Ca₃Al₂Ti₃O₁₂ (Ia3̄d, no. 230), Al on the Ca site; ML-r²SCAN with HSE06 band edges (remark: further charges may be stable); acceptor ionization energy (0/-): 5.49 eV
ordered AgInSe₁.₅S₀.₅ (C2, no. 5), Mg on the In site; ML-r²SCAN with HSE06 band edges (remark: further charges may be stable); acceptor ionization energy (0/-): 0.03 eV
ZnBeTe₂ (Pmn2₁, no. 31), Co on the Zn site; ML-r²SCAN+rVV10 with HSE06 band edges (remark: further charges may be stable); acceptor ionization energy (0/-): 1.31 eV
TbBi2O4Br (P4/mmm), Pb on Bi's site; ML-r²SCAN with HSE06 band edges (remark: further charges may be stable; 4f levels left out); acceptor ionization energy (0/-): 0.61 eV
alpha-cadmium diphosphide, C on the P site; ML-r²SCAN with HSE06 band edges (remark: further charges may be stable); acceptor ionization energy (0/-): 0.55 eV
Ca₃LaGaSb₄ (R3c, no. 161), La on the Ca site; ML-DFT-HSE06 (remark: further charges may be stable); acceptor ionization energy (0/-): 0.53 eV
Cs₂NaErF₆ double perovskite, O on the F site; ML-DFT-HSE06 (remark: further charges may be stable; 4f levels left out); acceptor ionization energy (0/-): 4.69 eV
Ag2ZnSiS4 (I-42m), Al on Si's site; ML-r²SCAN with HSE06 band edges (remark: further charges may be stable); acceptor ionization energy (0/-): 0.25 eV
TiSn₇O₁₆ (Immm, no. 71), Al on the Sn site; ML-r²SCAN with HSE06 band edges (remark: further charges may be stable); acceptor ionization energy (0/-): 0.79 eV
HgAl₄As₄Se (R3m, no. 160), vacancy on the Se sublattice; ML-r²SCAN with HSE06 band edges (remark: further charges may be stable); acceptor ionization energy (0/-): 1.38 eV
AgZn2AlTe4 (I-42m), As on Te's site; ML-DD-RSH-CAM (remark: further charges may be stable); acceptor ionization energy (0/-): 0.42 eV
BeSiN2 (Pna21), C on N's site; ML-r²SCAN with HSE06 band edges (remark: further charges may be stable); acceptor ionization energy (0/-): 2.13 eV
LaPO4 (Pbcn), P on La's site; ML-DD-RSH-CAM (remark: further charges may be stable); acceptor ionization energy (0/-): 6.52 eV
PoZrO4 (P21), N on O's site; ML-DFT-HSE06 (remark: further charges may be stable); acceptor ionization energy (0/-): 1.35 eV
ordered BeSn₀.₅Ge₀.₅As₂ (I4̄, no. 82), Ga on the Ge site; ML-r²SCAN with HSE06 band edges (remark: further charges may be stable); acceptor ionization energy (0/-): 0.01 eV
CaMg₂BiAs (P3m1, no. 156), Rh on the Ca site; ML-DFT-HSE06 (remark: further charges may be stable); acceptor ionization energy (0/-): 0.44 eV